Surrogate-model predictions

We ran ML-estimated HSE on a Be–Nb defect pair (Be$_{\mathrm{Hf}}$–Nb$_{\mathrm{Hf}}$) in monoclinic HfO$_{2}$ (P2$_{1}$/c) and found that its binding energy (positive if they attract) (between neutral defects) is 2.86 eV.

When a C–Na defect pair (C$_{\mathrm{O}}$–Na$_{\mathrm{i}}$) in alpha-Al$_{2}$O$_{3}$ is calculated with ML-estimated HSE, the binding energy (positive if they attract) (Fermi level at the conduction band's bottom) is 0.89 eV.

When a F–K defect pair (F$_{\mathrm{O}}$–K$_{\mathrm{i}}$) in monoclinic ZrO$_{2}$ (P2$_{1}$/c) is calculated with surrogate HSE, the binding energy (positive if they attract) (F_O(+1) + K_i(+1) → F_O–K_i(+2)) is -0.11 eV.

We ran ML-predicted HSE on a Ga–H defect pair (Ga$_{\mathrm{S}}$–H$_{\mathrm{i}}$) in 2H-MoS$_{2}$ (P6$_{3}$/mmc) and found that its binding energy (positive if they attract) (Ga_S(-1) + H_i(+1) → Ga_S–H_i(0)) is 1.3 eV.

We ran estimated HSE on an In–Ti defect pair (In$_{\mathrm{Si}}$–Ti$_{\mathrm{Si}}$) in 4H-SiC and found that its binding energy (positive if they attract) (between neutral defects) is 0.04 eV.

We ran ML-predicted HSE on a Ba–Cr defect pair (Ba$_{\mathrm{Ga}}$–Cr$_{\mathrm{i}}$) in wurtzite GaN (P6$_{3}$mc) and found that its binding energy (positive if they attract) (Ba_Ga(-1) + Cr_i(+2) → Ba_Ga–Cr_i(+1)) is 1.54 eV.

We ran ML-predicted HSE on S on O's site next to W on In's site in bixbyite In2O3 (Ia-3) and found that its binding energy (positive if they attract) (between neutral defects) is -0.03 eV.